At the ML-r2SCAN with HSE06's shift level, amorphous Ga19Se44S37 (remark: a learned potential made the glass; this method failed a lab check) shows a predicted optical gap E_opt from Tauc extrapolation of 1.4 eV.
At the ML-r2SCAN with HSE06's shift level, amorphous N84Si16 oxynitride with 50% N (remark: a learned potential made the glass; this method failed a lab check) shows a predicted optical gap E_opt from Tauc extrapolation of 4.2 eV.
At the ML-r2SCAN with HSE06's shift level, SiO₂-B₂O₃-TiO₂ glass (19.1 mol% TiO₂ and 12.4 mol% B₂O₃, balance SiO₂) (remark: a learned potential made the glass; this method failed a lab check) shows a predicted optical gap E_opt from Tauc extrapolation of 5.0 eV.
At the ML-r2SCAN with HSE06's shift level, Al₅₇Sb₄₃ glass (remark: a learned potential made the glass; this method failed a lab check) shows a predicted optical gap E_opt from Tauc extrapolation of 1.3 eV.
At the ML-r2SCAN with HSE06's shift level, Se₃₉Te₃₇Si₁₈In₆ glass (remark: a learned potential made the glass; this method failed a lab check) shows a predicted optical gap E_opt from Tauc extrapolation of 1.1 eV.
At the ML-r2SCAN with HSE06's shift level, amorphous Si96Lu4 oxide (remark: a learned potential made the glass; this method failed a lab check) shows a predicted optical gap E_opt from Tauc extrapolation of 7.4 eV.
According to ML-r2SCAN with HSE06's shift, amorphous Nb44Ti30Ta18Zr8 oxide (remark: a learned potential made the glass; this method failed a lab check) has a predicted optical gap E_opt from Tauc extrapolation of 4.2 eV.
At the ML-r2SCAN with HSE06's shift level, B₂O₃-CaO glass (37.4 mol% CaO, balance B₂O₃) (remark: a learned potential made the glass; this method failed a lab check) shows a predicted optical gap E_opt from Tauc extrapolation of 7.1 eV.